Task: estimate the ML-r2SCANh result for Ca2SmNbO6 (space group P21/c) (remark: without LO-TO splitting).
Answer: top optical phonon 781 cm⁻¹

Q: What does ML-HSE06 + spin-orbit coupling give for Zn0.1875Cd0.8125Se/In0.5Al0.5As0.75P0.25 on InP(110) (remark: this method failed a lab check)?
A: The electron barrier from the first layer into the second is 0.56 eV.

Q: What does ML-r2SCAN give for the (001) surface of ZnMnGeO4 (space group Pnma)?
A: The ionization potential is 5.22 eV.

Q: What does an ML model of the study of a defect (r2SCAN, against HSE06's band edges, with one trapped carrier's self-interaction removed) give for a substitutional neodymium impurity at the calcium site (Nd_Ca) in AuHgLaCaO₄ (space group P2/m) (remark: further charges may be stable)?
A: The defect's formation energy in mid-gap, under the growth that favours it is 0.70 eV.

Q: What does ML-r2SCAN give for the Si_Y–Y_Si double antisite in GaY₅SiS₃ (space group Cm) (charge: 0)?
A: The energy to exchange two nearby atoms is 6.64 eV.

Task: estimate the ML-r2SCAN+rVV10 with HSE06 band edges result for tetragonal silver indium selenide (110) deposited on vacancy-ordered double perovskite cesium zirconium chloride (110).
Answer: valence offset (film less substrate) 2.75 eV

Task: estimate the ML-r2SCAN with HSE06 band edges result for the interface between palladium and H-terminated diamond(111) (remark: this method failed a lab check).
Answer: electron barrier 4.70 eV

Task: estimate the ML-HSE06 result for Zn4Be12PoSe15 (space group Cm).
Answer: estimated band gap 3.08 eV

Q: What does ML-r2SCAN+rVV10 give for monolayer Bi2Se3 on Pb(110)?
A: The unrelaxed work of separation is 0.47 J/m².

Q: What does ML-r2SCAN+rVV10 give for monolayer SnS2 on graphite?
A: The unrelaxed work of separation is 0.28 J/m².

Q: What does ML-r2SCAN give for V2H on InGaAs2(001)?
A: The interface energy is 0.69 J/m².

Q: What does ML-HSE06 give for RbOsH2Br8 (space group P-1)?
A: The estimated band gap is 1.60 eV.

Task: estimate the ML-HSE06 result for CaBaB₂O₅ (space group C2).
Answer: electronic permittivity 2.78

Task: estimate the ML-r2SCAN+rVV10 with HSE06 band edges result for sulfur on the aluminum site (S_Al) in Al₂LiPS₂ (space group Cmc2₁) (remark: further charges may be stable).
Answer: transition level above valence band (+1/0) 1.13 eV

Q: What does ML-r2SCAN+U give for V4In2Si4NiO18 (space group P-1)?
A: The shear modulus is 80 GPa.

Q: What does ML-r2SCAN+rVV10 give for the (110) surface plane of ThLaN (space group P4/nmm)?
A: The work function is 2.70 eV.

Task: estimate the ML-r2SCAN with HSE06 band edges result for the interface between Nb₃Te and germanium(001) (remark: this method failed a lab check).
Answer: electron barrier 0.57 eV

Q: What does ML-r2SCAN give for Zn₂Ni₄CoSi₈ (space group C2/m)?
A: The bulk modulus is 161 GPa.

Task: estimate the ML-r2SCAN result for MgZr2Cu3 (space group P-3m1).
Answer: energy of formation -0.12 eV per atom

Q: What does ML-r2SCAN give for Mg₃IrTi₈ (space group P4/mmm)?
A: The energy of formation is -0.15 eV per atom.

Q: What does ML-r2SCAN+rVV10 give for an AgMg(110) coating on lanthanum gallate (010) (orthorhombic perovskite structure) (remark: this method failed a lab check)?
A: The work of separation is 2.26 J/m².

Task: estimate the ML-r2SCAN result for crystalline RuW on amorphous HfO2 with 4.5 O/nm² between them (remark: a learned potential made the glass).
Answer: unrelaxed work of separation 2.75 J/m²

Task: estimate the ML-r2SCAN+rVV10 result for monolayer GaS on Re(0001).
Answer: unrelaxed work of separation 1.08 J/m²

Task: estimate the ML-r2SCAN with HSE06 band edges result for TiC on CdS(000-1) (remark: this method failed a lab check).
Answer: electron barrier 0.16 eV